Estimated by a model fitted to DFT

Calculations on Fm$\bar{3}$m SnF$_{3}$(100) deposited on F$\bar{4}$3m TiPtGe(110) with ML-predicted r2SCAN+rVV10 yield a work of interfacial separation of 1.23 J/m^2.
Calculations on Fm$\bar{3}$m Pt(100) deposited on Cmcm YGe(111) with ML-predicted r2SCAN+rVV10 yield a work of interfacial separation of 4.15 J/m^2.
With ML-predicted r2SCAN+rVV10, we obtain for Fm$\bar{3}$m VN(100) deposited on Pm$\bar{3}$m LaPd$_{3}$(111) a work of interfacial separation of 1.84 J/m^2.
With ML-predicted r2SCAN+rVV10, we obtain for I4/mmm WSi$_{2}$(001) deposited on Fd$\bar{3}$m Ge(110) (remark: this method failed a lab check: work of separation) a work of interfacial separation of 2.15 J/m^2.
With ML-predicted r2SCAN+rVV10, we obtain for P63/mmc Ti(0001) on P-4m2 AlInAs2(100) [zincblende (110)] (remark: this method failed a lab check: work of separation) a work of interfacial separation of 2.61 J/m^2.
Calculations on Fm$\bar{3}$m Pd(111) deposited on I4/mmm Pt$_{2}$Si(101) with ML-predicted r2SCAN+rVV10 yield a work of interfacial separation of 3.12 J/m^2.
Calculations on R$\bar{3}$m Y$_{2}$C(10$\bar{1}$4) deposited on P4/mmm MnPt(001) with ML-predicted r2SCAN+rVV10 yield a work of interfacial separation of 2.88 J/m^2.
Calculations on R$\bar{3}$m NaScO$_{2}$(10$\bar{1}$4) deposited on Imma Ca$_{3}$GeO(121) with ML-predicted r2SCAN+rVV10 yield a work of interfacial separation of 0.62 J/m^2.